# Machine-learning estimates for real and hypothetical materials (not first-principles results)

ML-r2SCAN+rVV10 run on CuGeSe3 (2L) (remark: this method failed a lab check) finished: work of separation = 0.302 J/m²